Learned estimates of DFT results for known or invented materials (not first-principles results)

orthorhombic Co21Ni3B8Sb2 (001) surface (space group Cmmm) by ML-r²SCAN → γ_surf 1.6 J m⁻²
hexagonal Ca2Ga2Fe5Ni6Pd9 (10-11) surface (space group P6/mmm) by ML-r²SCAN → γ_surf 1.7 J m⁻²
triclinic SrDyZn4Cd4Cu (1-10) surface (space group P-1) by ML-r²SCAN → γ_surf 0.9 J m⁻²
tetragonal HfTi2ZnN (001) surface (space group P4/mmm) by ML-r²SCAN → γ_surf 2.1 J m⁻²